Machine-learning estimates, not calculations

Compound & Method & Work per unit area to separate the interface into two free surfaces [J/m2] \\
\hline
film of α-Ga(001) on cubic Cu$_{3}$Au(111) & ML-r²SCAN+rVV10 & 2.32 \\